Surrogate-model predictions

formula & theory & remark & work of separation [J/m²] \\
\hline
Cmcm SnSe(010) on I-42d CdSnAs2(100) & surrogate r2SCAN+rVV10 & - & 0.27 \\
Fm-3m HfN(100) on Pnma SrSnO3(001) & surrogate r2SCAN+rVV10 & this method failed a lab check: work of separation & 3.27 \\
P-6m2 WC(10-10) on P63/mmc Tc(10-10) & surrogate r2SCAN+rVV10 & - & 5.2 \\
Pm$\bar{3}$m ScPd$_3$(110) on Pmn2$_1$ WTe$_2$(001) & surrogate r2SCAN+rVV10 & - & 1.46 \\
P63/mmc Mg(0001) on P3121 IrGe4(0001) & surrogate r2SCAN+rVV10 & - & 2.05 \\
Pnma HfSi(210) on Pm-3m TmAu(110) & surrogate r2SCAN+rVV10 & - & 2.44 \\
P6$_3$/mmc Tc(10$\bar{1}$1) on P6$_3$mc KSnAs(10$\bar{1}$0) & surrogate r2SCAN+rVV10 & this method failed a lab check: work of separation & 2.18 \\
P$\bar{3}$m1 Ni$_2$In$_3$(10$\bar{1}$0) on P4/mmm NbRu(111) & surrogate r2SCAN+rVV10 & - & 3.63 \\
P6$_3$/mmc SrAgP(10$\bar{1}$0) on Pa$\bar{3}$ PtAs$_2$(100) & surrogate r2SCAN+rVV10 & - & 1.02 \\
P6$_3$/mmc Ru(10$\bar{1}$0) on P4/mbm RbAlF$_4$(001) & surrogate r2SCAN+rVV10 & this method failed a lab check: work of separation & 0.29 \\
P6/mmm BaAg$_5$(10$\bar{1}$0) on Fm$\bar{3}$m NaH(100) & surrogate r2SCAN+rVV10 & this method failed a lab check: work of separation & 0.59 \\
R$\bar{3}$m RbNdS$_2$(10$\bar{1}$4) on C2/m BaBiO$_3$(111) & surrogate r2SCAN+rVV10 & - & 1.05 \\
Pm$\bar{3}$m ErMg(100) on R$\bar{3}$m Ge$_4$As$_2$Te$_7$(0001) & surrogate r2SCAN+rVV10 & this method failed a lab check: work of separation & 2.7 \\
Pm$\bar{3}$m SmRh(110) on P$\bar{3}$1c Ti$_6$O(10$\bar{1}$0) & surrogate r2SCAN+rVV10 & - & 3.4 \\
F$\bar{4}$3m ScPtSb(110) on Immm Na$_2$PtO$_2$(010) & surrogate r2SCAN+rVV10 & - & 1.3 \\
Fd$\bar{3}$m C(100) on R$\bar{3}$m CdCl$_2$(0001) & surrogate r2SCAN+rVV10 & - & 0.67 \\
Pm-3m HfRu(100) on Pn-3m Ag2O(100) & surrogate r2SCAN+rVV10 & this method failed a lab check: work of separation & 5.21 \\
Pmmn Cu3Sn(001) on Pm-3m YPd3(110) & surrogate r2SCAN+rVV10 & - & 2.76 \\
P2$_1$2$_1$2$_1$ GeF$_2$(011) on F$\bar{4}$3m YPtSb(110) & surrogate r2SCAN+rVV10 & - & 1.13 \\
Ce(001) coating on Nb-terminated Nb$_2$AlC(0001) (211 MAX type) & surrogate r2SCAN+rVV10 & this method has passed no lab check, and failed one on pairs that react & 3.39 \\
P6$_3$/mcm Ti$_5$Si$_3$(0001) on Pm$\bar{3}$m SmRh(111) & surrogate r2SCAN+rVV10 & - & 3.73 \\
P$\bar{4}$2$_1$c Pd$_4$Se(100) on Pm$\bar{3}$m HfRu(111) & surrogate r2SCAN+rVV10 & - & 4.9 \\
Pnma Co2Si(001) on Pnma Ca2Ge(100) & surrogate r2SCAN+rVV10 & this method failed a lab check: work of separation & 1.6 \\
P6/mmm MgB$_2$(10$\bar{1}$0) on P6$_3$/mmc Dy(10$\bar{1}$0) & surrogate r2SCAN+rVV10 & - & 4 \\